About these data: all values are estimated by a machine-learned model of the named method and are neither calculated nor measured. Some random noise has been added.

[estimated hybrid DFT (HSE06)] The interstitial binding energy (relative to the existing neutral cluster and a distant neutral interstitial, positive if bound) for an extra Nb atom between lattice sites held at a dopant-vacancy complex of composition C3V in diamond cubic Si (Fd-3m) is about 4.5 eV.
For the As–Pd complex (As_Si–Pd_Ge) in zinc blende Si0.5Ge0.5 (chemically ordered alloy), the pairing energy (energy released on pairing) for neutral pair from neutral constituents expected from estimated hybrid DFT (HSE06) is 1.8 eV.
The binding energy of the complex for neutral pair from neutral constituents (> 0 is attractive) obtained with estimated hybrid DFT (HSE06) for the Na interstitial paired with a substitutional As dopant in diamond cubic Si (Fd3̄m, #227) is 0.6 eV.
The estimated hybrid DFT (HSE06) prediction for the attachment energy (one extra neutral interstitial joining a neutral cluster, positive if bound) of an extra Ru atom between lattice sites held at a single Sn4V defect in diamond cubic Si (Fd3̄m) is about 1.7 eV.
What does estimated hybrid DFT (HSE06) give for the total binding energy (energy released on assembling the neutral cluster from isolated neutral defects) of a complex of one vacancy and three Mg and one Be on adjoining lattice sites in Si? 5.8 eV.
Based on estimated hybrid DFT (HSE06), the binding energy (neutral defects, energy released on pairing) for a tin dopant on a germanium site adjacent to a palladium dopant on a germanium site in zinc-blende Si<sub>0.5</sub>Ge<sub>0.5</sub> (chemically ordered alloy) is estimated at 0.5 eV.
The binding energy of the complex (neutral defects, > 0 is attractive) that estimated hybrid DFT (HSE06) assigns to a La(Ge)-Ag(i) pair in zinc blende Si0.5Ge0.5 (No. 216, an ordered alloy) is about 2.94 eV.
This section concerns As on the Si site paired with Ni on the Si site in zinc blende SiGe (F-43m, ordered alloy), whose binding energy (positive if they attract) (between neutral defects) in estimated hybrid DFT (HSE06) is 1.6 eV.
Method: estimated hybrid DFT (HSE06); property: pairing energy (> 0 is attractive) for neutral defects; structure: the P$_{\mathrm{Si}}$–Na$_{\mathrm{Ge}}$ center in zincblende SiGe (alloy with ordered site occupancy); value: 2.3 eV.
The estimated hybrid DFT (HSE06) result for the interstitial trapping energy of the complex formed when Li at an interstitial site joins the SbV cluster in diamond cubic Si (Fd-3m) (remark: all defects neutral) is 1.32 eV.
